Estimates, from a fitted model

Columns: ML-estimated static dielectric constant ε_s; ML-estimated melting temperature [K]; ML-estimated bandgap [eV]; ML-estimated Young's modulus [gigapascals]; ML-estimated bulk modulus [gigapascals]
HfSi1.96Sn0.04O6 = 7.5 2035 7.01 170 120
Na4Cl2O = 8 966 4.33 45 30.0
Sr₅Ta₃.₃₁Nb₀.₆₉O₁₅ (P3̄m1) = 34 2002 4.18 170 128
Ba₀.₂₆Cu₀.₇₄MoO₄ = 12 1292 2.13 76 61
Tb(AlS₂)₃ = 14 1448 2.86 78 60
LiAlS₂O₈ = 6.4 952 8.45 80 48.3
Ta₂BaHfSe₈ = 40 1529 0.76 49 35.2
Ba₁.₇Ni₀.₃HoNbLa₀.₀₁₈O₆.₀₃₆ = 27 2323 3.08 200 140
Sr₃NiNb₂O₉ (strontium nickel niobate) (P3̄m1) = 31 2252 3.29 200 150
Ag₀.₈Na₀.₂I = 7.5 695 2.72 15 20.3
LuCo2O4 = 12 2080 1.76 190 187
Ir₃O₄ = 12 1670 1.59 220 268
AlHO₅SiZn = 7.5 1451 6.51 180 124
Rb₂Al₂Bi₂O₇ = 11 1273 3.79 60 45.1
BaZr(SiTe3)3 (P-6c2) = 15 1154 0.93 32 23.5
NdHO₂ = 17 1533 5.08 100 94
Tb₄Si₃O₁₂ = 10 2159 6.74 170 142
Sr₂SiF₈ = 7.3 1070 10.45 72 60
YCa₄Au₃O₁₀ = 13 1628 2.41 120 105
DyCVO₆ = 11 1430 3.31 110 103
LuTaS4 (P2/c) = 17 1628 1.75 62 53
NH₄Cr(SO₄)₂ (P321) = 5.6 685 3.07 44 32.1
MgV2H2S2O13 = 7.3 826 2.89 73 42.6
Ca2Sc0.97In0.03SbO6 (P21/c) = 18 2328 3.76 220 160